Learned estimates of DFT results for materials that may not exist

When Cs4CoPtAs4 (Pnnm) is calculated with ML-r2SCAN, the atomisation energy per atom is 2.97 eV per atom.
We ran ML-r2SCAN on LiSrInF6 (R32) and found that its atomisation energy per atom is 4.57 eV per atom.
When cubic PtGa7 (Fm-3m, cubic) is calculated with ML-r2SCAN, the atomisation energy per atom is 3.24 eV per atom.
We ran ML-r2SCAN on tetragonal Ir2FeAs (P4/mmm, tetragonal) and found that its atomisation energy per atom is 5.38 eV per atom.
When cubic Rh7As (Fm-3m, cubic) is calculated with ML-r2SCAN, the atomisation energy per atom is 5.26 eV per atom.
We ran ML-r2SCAN on tetragonal ZnRhIr4Ga2 (P4/mmm, tetragonal) and found that its atomisation energy per atom is 5.42 eV per atom.
When monoclinic TaHf2Te6 (Cm, monoclinic) is calculated with ML-r²SCAN+rVV10, the atomisation energy per atom is 4.80 eV per atom.
We ran ML-r2SCAN on orthorhombic SmNiB4 (Pbam, orthorhombic) and found that its atomisation energy per atom is 6.10 eV per atom.
We ran ML-r2SCAN on monoclinic LaTbMg2GaRh (P2_1/m, monoclinic) and found that its atomisation energy per atom is 3.88 eV per atom.
We ran ML-r2SCAN on orthorhombic Ca3OsO5 (Cmcm, orthorhombic) and found that its atomisation energy per atom is 5.68 eV per atom.
When hexagonal Ir5Al3 (P6/m, hexagonal) is calculated with ML-r2SCAN, the atomisation energy per atom is 6.43 eV per atom.
We ran ML-r²SCAN+rVV10 on tetragonal K2BaO2 (I4/mmm, tetragonal) and found that its atomisation energy per atom is 3.74 eV per atom.
We ran ML-r2SCAN on orthorhombic Ca3B5 (Fdd2, orthorhombic) and found that its atomisation energy per atom is 4.96 eV per atom.
When Nb4C3S (P63/mmc) is calculated with ML-r2SCAN, the atomisation energy per atom is 7.25 eV per atom.
We ran ML-r²SCAN+rVV10 on monoclinic Ba2Tl2ZrSe5 (C2/m, monoclinic) and found that its atomisation energy per atom is 4.41 eV per atom.
We ran ML-r2SCAN on La2Rh4NiZn3 (P-4m2) and found that its atomisation energy per atom is 4.41 eV per atom.
When tetragonal SrTa2P2 (I4/mmm, tetragonal) is calculated with ML-r2SCAN, the atomisation energy per atom is 5.81 eV per atom.
When rhombohedral Cs4Pu4SiGe7S28 (R3m, rhombohedral) is calculated with ML-r²SCAN+rVV10, the atomisation energy per atom is 4.08 eV per atom.
When orthorhombic Ni3BeO4 (Pbcm, orthorhombic) is calculated with ML-r²SCAN+rVV10, the atomisation energy per atom is 5.35 eV per atom.
When monoclinic KC3ON4H (C2/c, monoclinic) is calculated with ML-r2SCAN, the atomisation energy per atom is 5.00 eV per atom.
We ran ML-r²SCAN+rVV10 on tetragonal Y2PtO4 (I4/mmm, tetragonal) and found that its atomisation energy per atom is 6.55 eV per atom.
We ran ML-r2SCAN on HfGe10HIr8Pt (F-43m) and found that its atomisation energy per atom is 5.64 eV per atom.
We ran ML-r²SCAN+rVV10 on hexagonal Fe3AlSn2 (P6/mmm, hexagonal) and found that its atomisation energy per atom is 4.24 eV per atom.
When Cd4VS5 (Pcca) is calculated with ML-r²SCAN+rVV10, the atomisation energy per atom is 3.36 eV per atom.
When tetragonal ZrSr3Li2 (P4/mmm, tetragonal) is calculated with ML-r2SCAN, the atomisation energy per atom is 2.25 eV per atom.
When monoclinic Co3N2 (P2_1, monoclinic) is calculated with ML-r2SCAN, the atomisation energy per atom is 4.59 eV per atom.
When orthorhombic Ce2ZnCu3Ge8 (Amm2, orthorhombic) is calculated with ML-r2SCAN, the atomisation energy per atom is 4.04 eV per atom.
We ran ML-r2SCAN on tetragonal AgZn (P4/mmm, tetragonal) and found that its atomisation energy per atom is 2.18 eV per atom.
When orthorhombic Y2IrMg5 (Cmcm, orthorhombic) is calculated with ML-r2SCAN, the atomisation energy per atom is 3.25 eV per atom.
When tetragonal TiNbP (I-4m2, tetragonal) is calculated with ML-r2SCAN, the atomisation energy per atom is 5.89 eV per atom.
When hexagonal Hf2GeP (P6_3/mmc, hexagonal) is calculated with ML-r2SCAN, the atomisation energy per atom is 6.04 eV per atom.
We ran ML-r²SCAN+rVV10 on CeIn5Se3S6 (P63cm) and found that its atomisation energy per atom is 3.97 eV per atom.